Estimated by a model fitted to DFT

Q: What does estimated HSE give for a Be–vacancy defect pair (Be_i–Vac_O) in polar orthorhombic hafnia (Pca21) (remark: shallow levels aren't counted)?
A: The (+4/+2) transition level above the valence band is 2.95 eV.

Q: What does surrogate HSE give for B on C's site next to F on Si's site in 4H-SiC (P63mc)?
A: The binding energy (B_C⁻¹ + F_Si⁺² -> (B_C-F_Si)⁺¹, positive if bound) is 2.93 eV.

Task: estimate the ML-predicted HSE result for an O–Ag defect pair (O_i–Ag_Si) in Si (silicon).
Answer: binding energy (Ag_Si⁺¹ + O_i⁰ -> (Ag_Si-O_i)⁺¹, positive if bound) 0.64 eV

Q: What does ML-r²SCAN give for S hopping between interstitial positions in θ-aluminum oxide (+2 charge state)?
A: The migration barrier is 0.74 eV.

Task: estimate the ML-estimated HSE result for a W–Fe defect pair (W_Zr–Fe_Zr) in monoclinic zirconium dioxide.
Answer: binding energy (Fe_Zr⁻² + W_Zr⁻¹ -> (Fe_Zr-W_Zr)⁻³, positive if bound) -0.25 eV

Q: What does ML-predicted HSE give for P on N's site next to interstitial Cr in wurtzite GaN (P63mc) (remark: shallow levels aren't counted)?
A: The (+1/0) donor level above the valence band is 2.74 eV.